* aluminium diboride-type ScB2(10−11)/Zr(0001) interface: ML-r²SCAN+rVV10 (remark: this method failed a lab check) separation work 3.6 J m-2
* NiGeO3 (space group Pm-3m): ML-hybrid DFT (HSE06) ε_∞ 4.4
* LaVRu2 (space group P4/mmm): ML-DFT (r2SCAN) shear elastic modulus 42 GPa
* interface of β-Al1.25In0.5Ga0.25O3 with β-Ga1.5In0.5O3, coherently strained to (−201)-oriented β-Al0.5Ga1.5O3: an ML model of a dielectric-dependent hybrid+SOC (remark: this method failed a lab check) CBO (second layer − the first layer) -0.8 eV
* SiSe (space group Pmma): ML-hybrid DFT (HSE06) estimated energy gap 0.6 eV
* interface of BiGaO3 with SrSnO3, coherently strained to (001)-oriented PrScO3: an ML model of a dielectric-dependent hybrid+SOC (remark: this method failed a lab check) CBO (second layer − the first layer) -0.1 eV
* InLaN2(010) slab (space group Pmc21): ML-RPBE ΔE_O (RPBE) 1.0 eV
* Zr3Te2S4(10-10) slab (space group P3m1): ML-r²SCAN+rVV10 work function 5.1 eV
* Bi3TeCl7 (space group P3m1): ML-r²SCAN+rVV10 effective mass of a hole (m*_h) 4 m₀
* NaTaWS4 (space group Pmmn): ML-r²SCAN+rVV10 effective mass of a hole (m*_h) 0.7 m₀
* Y2TiSnO6 (space group R-3), interstitial titanium diffusion, ion charge: 2, path: the easiest: ML-HSE06 on a learned potential's paths migration barrier 1.5 eV
* TlCd(NO2)3 (space group R3), H_i: ML-DD-RSH-CAM (remark: further charges may be stable) transition level ε(+/0) measured from the VBM 3.0 eV
* GaIn2Sb3 (space group Cc): ML-r²SCAN and r²SCAN+rVV10 ε_∞ 16
* La2MgGeO6 (space group R-3), Sb_La, at the allowed chemical potentials that minimize its formation energy: ML-r²SCAN with HSE06 band edges (remark: further charges may be stable) E_form (E_F at midgap) 2.0 eV
* amorphous SiO2–HfO2 dielectric stack incorporating a layer of V–Ga–O with cation fractions of 75% V and 25% Ga: ML-DFT (r2SCAN) (remark: a learned potential made the glass; this method failed a lab check; the HfO2 is largely crystalline) threshold voltage shift ΔV_th -0.11 V
* Ga5As3Te3 (space group Cm): ML-r²SCAN+rVV10 estimated energy gap 0.5 eV
* a-Al0.73B0.21Si0.06O1.25N0.187: ML-r²SCAN+rVV10 (remark: a learned potential made the glass) modulus of elasticity 142 GPa
* a-(ZnO)0.717(In2O3)0.156(SiO2)0.127: ML-r²SCAN+rVV10 (remark: a learned potential made the glass) per-atom formation energy -1.8 eV per atom
* SrHf15O31 (space group P1): ML-PBE0 ε_s 18
* Mn3BaTe4 (space group P-42m): ML-DFT (r2SCAN) bulk modulus B 32 GPa
* CaAl2Se4 (space group I422): ML-DD-r²SCANH with spin-orbit coupling estimated energy gap 4.3 eV
* CsCl-type PrCd(100)/cubic LiI(100) interface: ML-r²SCAN+rVV10 with HSE06 band edges (remark: this method failed a lab check; 4f levels left out) n-type SBH 1.2 eV
* amorphous Al45Si38La17 oxide: ML-DFT (r2SCAN) (remark: a learned potential made the glass) estimated E_g (with band tails) 4.3 eV
* Zn(0001) on LiYF4(112) (scheelite structure): ML-r²SCAN+rVV10 (remark: this method failed a lab check) separation work 0.3 J m-2